Approximate values: calculated results with some random noise added.

According to approximate PBE0, the binding energy (positive if they attract) (Si_Ge(0) + v_Ge(-4) → Si_Ge–v_Ge(-4)) for Si on Ge's site next to a vacancy of Ge in rutile GeO2 (P42/mnm) (remark: Si_Ge–v_Ge(-4) may not be converged; Si_Ge–v_Ge can rearrange into a lower defect; v_Ge(-4) may not be converged; v_Ge can rearrange into a lower defect) equals 0.6 eV.
According to approximate PBE0, the binding energy (positive if they attract) (C_O(+4) + N_O(+1) → C_O–N_O(+5)) for nitrogen incorporated on the oxygen sublattice adjacent to carbon incorporated on the oxygen sublattice (N_O–C_O) in alpha-aluminium oxide (#167) (remark: C_O–N_O(+5) may not be converged; C_O(+4) may not be converged) equals 3.34 eV.
Applied to Mg on Hf's site next to Sr on Hf's site in HfZrO4 (Pc, an ordered alloy) (remark: the host may rearrange around Mg_Hf–Sr_Hf(+1); the host may rearrange around Mg_Hf(+1); a lower state of Mg_Hf(+1) may be missing), approximate r²SCAN gives the binding energy (positive if they attract) (Mg_Hf(+1) + Sr_Hf(0) → Mg_Hf–Sr_Hf(+1)) as 1.54 eV.
Based on approximate r²SCAN, the binding energy (positive if they attract) (Ge_Ga(+1) + N_O(+2) → Ge_Ga–N_O(+3)) for Ge on Ga's site next to N on O's site in beta-Ga2O3 (C2/m) (remark: the host may rearrange around Ge_Ga–N_O(+3)) is estimated at -0.95 eV.
